Estimated by a model fitted to DFT

We ran surrogate HSE06 on the Nb_Mo-Be_i pair in 2H-MoS2 (P63/mmc) and found that its binding energy for all-neutral constituents is 1.66 eV.